About these data: all values are estimated by a machine-learned model of the named method and are neither calculated nor measured. Some random noise has been added.

If ML-predicted r2SCAN is used for EuSi2 on Si(001) with the Al_Si substitutional defect at the interface (remark: an idealized interface), the resulting segregation energy (minimum dopant energy over interface sites minus its energy within the semiconductor) is about -1.3 eV.
The entry for N occupying one Ge site located at the Ge(001)/Mo3Si boundary (remark: an idealized interface) records the ML-predicted r2SCAN segregation energy (dopant energy at the best interface site minus that inside the semiconductor) as -2.4 eV.
If you need the interface segregation energy for one Be atom in place of a host Si atom at the buried interface of Mo3Ga-covered Si(110) (remark: an idealized interface), ML-predicted r2SCAN gives -2.5 eV.
If ML-predicted r2SCAN is used for the Se_Ge substitutional defect at the interface of Ge(001) with an overlayer of Ta (remark: an idealized interface), the resulting interfacial segregation energy (energy at the preferred interface site, taking the semiconductor interior as zero) is -2.6 eV.
